Estimates from a network trained on simulations for possibly hypothetical materials (not simulated directly).

According to ML-r2SCAN+rVV10, C10H12N2OS2 in P-1 has an effective hole mass of 7.3 mₑ. According to ML-r2SCAN+U, Gd2Ni2O5 in Pmc21 has an effective hole mass of 3.08 mₑ. According to ML-r2SCAN meta-GGA, BaBVO5 in P3221 has an effective hole mass of 2.76 mₑ. According to ML-r2SCAN meta-GGA, PbBiO(AsO4) in P-1 has an effective hole mass of 2.49 mₑ.